crystal  space group  system  method  remark  result
PuO₂(NO₃)  Imm2  neutral vacant Pu site, Pu-rich  ML-r²SCAN  -  defect formation energy 13.53 eV
amorphous Co43Fe23Ta18Ni16  -  -  ML-r²SCAN  a learned potential made the glass  formation energy per atom 0.04 eV per atom
NaNbO₃  C2/m  -  ML-r2SCAN+U  -  incompressibility 68 GPa
SmYCrFeO6  I4mm  -  ML-HSE06  -  optical dielectric constant 4.90
95.8SiO2–4.2Ta2O5 glass (mol%)  -  -  ML-r²SCAN  a learned potential made the glass  formation energy per atom -2.92 eV per atom
Cs₂Te₃ (100) surface  Pnma  -  ML-r²SCAN  -  surface energy 0.15 J m⁻²
orthorhombic ScSi(010) deposited on orthorhombic Ag₂GeS₃(100)  -  -  ML-r2SCAN+rVV10 with HSE06 band edges  this method failed a lab check  Schottky barrier to the conduction band 0.35 eV
ReRh2  Immm  -  ML-r2SCAN, from the Fermi surface  -  average plasma frequency 6.83 eV
CaTaBO5  C2/c  at 300 K  ML-r²SCAN  -  isotopically pure lattice thermal conductivity 3.5 W/mK
Ba₃Pd₂  Pnnm  -  ML-r²SCAN  -  estimated E_gap 0.00 eV
Fd-3m TiW(100) [bcc (100)] on Pm-3m SrMg(100)  -  -  ML-r2SCAN+rVV10  this method failed a lab check  W_sep 2.28 J m⁻²
ML MoSi₂N₄/Cd(10-10) interface  -  -  ML-r2SCAN+rVV10  -  ideal work of separation (unrelaxed) 0.32 J m⁻²
La₂Sc₂Si₃Sn₃Bi₆  Pmmm  -  ML-r²SCAN  -  ω_p 4.85 eV
pyrochlore AlF₃  -  -  ML-r²SCAN  -  effective mass of holes 4.8 m_e
MgMnO₃  R-3m  -  ML-HSE06  -  optical dielectric constant 4.77
rhombohedral AlF₃(10-14) on top of rhombohedral Bi₂Te₃(0001), fit 2  -  -  ML-r2SCAN+rVV10 with HSE06 band edges  -  barrier height for holes going from the film to the substrate -7.25 eV